Pd12PtMn3 (P4/mmm) by ML-DFT (r2SCAN) -> sunlight absorbed by an opaque piece 31.5 %
Ce2Zn15Si9Pt4 (Cmmm) by ML-DFT (r2SCAN) -> sunlight absorbed by an opaque piece 42.0 %
Mn4MoRh5 (P4/mmm) by ML-DFT (r2SCAN) -> sunlight absorbed by an opaque piece 36.0 %
Ti5Sn3Ga (P63/mcm) by ML-DFT (r2SCAN) -> sunlight absorbed by an opaque piece 47.7 %
LaFeRuGaP (P4/nmm) by ML-DFT (r2SCAN) -> sunlight absorbed by an opaque piece 45.7 %
MgNiCoB2 (I-4m2) by ML-DFT (r2SCAN) -> sunlight absorbed by an opaque piece 43.5 %
ZnNi3 (Pmmn) by ML-DFT (r2SCAN) -> sunlight absorbed by an opaque piece 32.3 %
ScPRuB2 (I-4m2) by ML-DFT (r2SCAN) -> sunlight absorbed by an opaque piece 45.0 %
Sr3Zn2Fe4Rh3 (Pmmn) by ML-DFT (r2SCAN) -> sunlight absorbed by an opaque piece 44.6 %
MnCoPt6 (P4/mmm) by ML-DFT (r2SCAN) -> sunlight absorbed by an opaque piece 29.5 %
Pt4AgAu3 (P2/m) by ML-DFT (r2SCAN) -> sunlight absorbed by an opaque piece 28.8 %
Hf2IrCu (Fm-3m) by ML-DFT (r2SCAN) -> sunlight absorbed by an opaque piece 42.8 %